Rough figures, taken from calculations and perturbed at random

Formula & Space group & System & Theory & Remark & Result \\
\hline
α-GaN & - & complex of Mg in place of one Ga atom and a missing Ga atom & approximate HSE06 & Mg_Ga–v_Ga can rearrange into a lower defect & ε(-2/-3) − E_V 1.78 eV \\
monoclinic HfO2 & - & Sn on Hf's site next to interstitial N & approximate HSE06 & N_i can rearrange into a lower defect & binding energy (attraction positive) for Sn_Hf(0) + N_i(+1) → Sn_Hf–N_i(+1) 0.34 eV \\
wurtzite AlN & - & interstitial N & approximate HSE06 & - & depth of the +3/+2 level below the CBM 5.35 eV \\
alpha-Al2O3 & R-3c & C replacing an Al atom paired with Si in place of one Al atom & approximate HSE06 & C_Al–Si_Al(-4) can rearrange into a lower defect; C_Al–Si_Al(-4) has rearranged away from the named sites; the host may rearrange around C_Al–Si_Al(-4); C_Al–Si_Al(-4) may not be converged; the host may rearrange around C_Al(-3); some electrons of Si_Al(-3) may be the host's own & binding energy when E_F lies at the conduction band's bottom 2.23 eV \\
Hf0.5Zr0.5O2 in hafnia's polar orthorhombic form, with Hf and Zr in alternate (001) planes & - & substitutional La on the Zr sublattice next to a H interstitial & approximate HSE06 & - & +1/0 thermodynamic level below the CBM 5.17 eV \\
bixbyite In2O3 & - & Ga at an In site paired with an O atom at an interstitial site & approximate HSE06 & - & energy of the +2/+1 transition below the conduction band bottom 1.73 eV \\
diamond cubic Si & - & As_Si-Si_i complex & approximate HSE06 & As_Si–Si_i(-1) has rearranged away from the named sites & binding energy when E_F lies at the conduction band's bottom 1.12 eV \\
4H-SiC & P63mc & nearest-neighbour pair of a vacant Si site and the B_C substitutional defect & approximate HSE06 & B_C–v_Si(0) can rearrange into a lower defect; B_C–v_Si can rearrange into a lower defect & (+3/0) level measured from the valence band maximum -0.35 eV \\